Surrogate-model predictions for materials that may not exist (not first-principles results)

When Rh4Ni2Ta2Se9 (space group Fd-3m, #227) is calculated with ML-DFT-r2SCAN (remark: without LO-TO splitting), the top optical phonon is 283 cm-1.